ML estimates for real and hypothetical materials (not simulated directly).

ML-r2SCAN+rVV10 run on In2GeS3 [#36], In/Ge site exchange, charge: 0 finished: energy to exchange two nearby atoms = 0.70 eV
ML-r2SCAN, quasi-harmonic to first order run on Ta21Ni2Sn5 [R-3m] finished: mean linear thermal expansion at 300 K by r2SCAN = 7.1 10⁻⁶/K
ML-r2SCAN run on Ti3Mn6AlZn2Ru5 [#12] finished: plasma frequency = 1.97 eV
ML-r2SCAN run on Eu2O2S [#164], (0001) slab finished: surface energy = 0.89 J/m²
ML-r2SCAN+rVV10 run on 2L-InOI (remark: this method failed a lab check) finished: work of separation = 0.227 J/m²
ML-optB86b-vdW run on HgAl2SiAs4 [#82], (103) slab finished: surface energy = 0.78 J/m²
ML-r2SCAN+rVV10 with HSE06 band edges run on PdS2 (001) with a TbHg (110) overlayer (remark: this method failed a lab check; 4f levels left out) finished: electron barrier = 0.33 eV
ML-r2SCAN run on ScNbRuRh [#216] finished: formation energy = -0.57 eV per atom
ML-r2SCAN run on HfNb2Mo3 [#123] finished: formation energy = -0.05 eV per atom
ML-r2SCAN+rVV10 run on monolayer ZrSe2 supported on ZrSiTe finished: unrelaxed work of separation = 0.27 J/m²
ML-r2SCAN+U and HSE06 run on BaPb2F6 [#62] finished: static dielectric constant = 20.4
ML-r2SCAN run on Ni–Si (110) interface, with segregated Hf finished: interface energy = -1.34 J/m²
ML-r2SCAN run on HfSi on AlGaN2(0001) finished: interface energy = 0.65 J/m²
ML-r2SCAN run on B in Al at 400 K finished: free energy of segregation to grain boundaries = -0.88 eV
an ML model of a learned potential run on amorphous Sb75Sr25 oxide finished: density = 4.48 g/cm³
ML-r2SCAN+rVV10 run on RbSr5La5V [#99], La/V site exchange, charge: 0 finished: energy to exchange two nearby atoms = 0.41 eV